{"compound": "a-SiO₂/(Ti,B)Ox/a-HfO₂ (Ti:B = 75:25 in the interlayer)", "method": "ML-DFT (r2SCAN)", "remark": "a learned potential made the glass; this method failed a lab check; the HfO2 is largely crystalline", "Vt shift [V]": -0.097}
{"compound": "R3̄ chromium(III) chloride (0001) with a Pm3̄m TiRu(110) overlayer", "method": "ML-r2SCAN+rVV10 with HSE06 band edges", "remark": "this method failed a lab check", "electron barrier height [eV]": 0.89}
{"compound": "(001)-oriented PtLa₂Sb₂ surface", "space_group": "C2/m", "method": "ML-RPBE", "RPBE ΔE_ads(*O) [eV]": -0.98}
{"compound": "(0001)-oriented IrLiS₂ surface", "space_group": "R3̄m", "method": "ML-r2SCAN+rVV10", "VBM depth below vacuum [eV]": 3.02}
{"compound": "Rh", "space_group": "Fm-3m", "system": "dilute Au solute", "method": "ML-DFT (r2SCAN)", "solution energy referenced to the solute's elemental chemical potential [eV]": 0.79}
{"compound": "(101̄)-oriented CrSbTe₃ surface", "space_group": "C2/c", "system": "from the bulk band edges", "method": "ML-hybrid DFT (HSE06)", "VBM depth below vacuum [eV]": 4.97}
{"compound": "(101)-oriented Pt₃NaSi₂ surface", "space_group": "Imm2", "method": "ML-DFT (r2SCAN)", "work function Φ [eV]": 4.17}
{"compound": "In0.625Al0.1875Ga0.1875P/InP0.4375Sb0.5625 on GaAs(001)", "method": "ML-HSE06 + spin-orbit coupling", "remark": "this method failed a lab check", "conduction band offset of InP₀.₄₃₇₅Sb₀.₅₆₂₅ with respect to In₀.₆₂₅Al₀.₁₈₇₅Ga₀.₁₈₇₅P [eV]": -0.51}
{"compound": "monolayer hafnium diselenide on a cadmium(0001) electrode", "method": "ML-r2SCAN+rVV10 with HSE06 band edges", "remark": "this method failed a lab check", "electron barrier height [eV]": 0.18}
{"compound": "ZrHfGeS", "space_group": "P6₃mc", "method": "ML-DFT (r2SCAN)", "shear modulus [GPa]": 74}
{"compound": "Zn₂Ru₃Sb", "space_group": "P3̄m1", "method": "ML-DFT (r2SCAN)", "shear modulus [GPa]": 94}
{"compound": "rock-salt CeC", "method": "ML-DFT (r2SCAN)", "ħω_p [eV]": 3.24}
{"compound": "VZnSi", "space_group": "P4/nmm", "method": "ML-DFT (r2SCAN)", "predicted bandgap [eV]": 0.00}
{"compound": "GaAs₀.₂₅Sb₀.₇₅/CdSe₀.₅Te₀.₅ on a (110) GaSb substrate", "method": "ML-HSE06 + spin-orbit coupling", "remark": "this method failed a lab check", "valence band offset of GaAs₀.₂₅Sb₀.₇₅ with respect to CdSe₀.₅Te₀.₅ [eV]": 0.82}
{"compound": "a-Si₀.₉Lu₀.₁O₁.₉₅/4H-SiC heterojunction", "method": "ML-r2SCAN with hybrid band edges", "remark": "a learned potential made the glass; this method failed a lab check", "ΔEc (barrier for electrons) [eV]": 2.64}
{"compound": "(101̄1)-oriented AuAg₃Sr₂K₂ surface", "space_group": "P6₃/mmc", "method": "ML-DFT (r2SCAN)", "γ_surf [J m-2]": 0.36}